* Sr$_{3}$Ga$_{2}$Ti$_{4}$O$_{14}$ (11-22) surface (space group P321, No. 150): ML-r2SCAN meta-GGA surface energy 1.1 J/m2
* amorphous Ba69Mg28Ge3 oxide: ML-r2SCAN+rVV10 (remark: a learned potential made the glass) Young's modulus 48 GPa
* CsHf$_{2}$(AsO$_{4}$)$_{3}$ (space group R-3c, No. 167): ML-r2SCAN meta-GGA (remark: without LO-TO splitting) highest zone-center phonon frequency 1018 cm-1
* Mn$_{3}$PtN (space group Pm-3m, No. 221), Mn–Pt antisite pair, charge: 0: ML-r2SCAN meta-GGA energy to exchange two nearby atoms 2.5 eV
* RbYTe$_{2}$ (space group R-3m, No. 166): ML-GW (G0W0 from r2SCAN) predicted band gap 2.7 eV
* Na$_{3}$PSe$_{2}$S$_{2}$ (space group I-43m, No. 217): ML-r2SCAN meta-GGA (remark: without LO-TO splitting) highest zone-center phonon frequency 486 cm-1
* In$_{0.5}$Ga$_{0.5}$As$_{0.0625}$Sb$_{0.9375}$/MgS$_{0.1875}$Se$_{0.3125}$Te$_{0.5}$ heterojunction grown on In$_{0.25}$Al$_{0.75}$Sb(001): ML-HSE06 + spin-orbit coupling (remark: this method failed a lab check) hole barrier from the first layer into the second 1.7 eV
* stack of two CuC$_{2}$Te$_{2}$O$_{6}$F$_{6}$ monolayers: ML-r2SCAN+rVV10 (remark: this method failed a lab check) work of separation 0.28 J/m²
* Al$_{30}$V$_{3}$CrPd$_{8}$Au$_{2}$ (space group P3m1, No. 156): ML-r2SCAN meta-GGA phonon-limited resistivity at 300 K 36 μΩ cm
* Ra$_{2}$BiTaO$_{6}$ (11-20) surface (space group R-3, No. 148): ML-r2SCAN+rVV10 ionization energy 5.6 eV
* Hg2GeO4 (space group Fddd), N on O's site: ML-HSE06 hybrid DFT (remark: further charges may be stable) transition level above valence band (0/-1) 1.7 eV
* Li$_{6}$NBr$_{3}$ (space group Ibca, No. 73), C dopant on a N site: ML-DD-RSH-CAM (remark: further charges may be stable) transition level above valence band (0/-1) 3.7 eV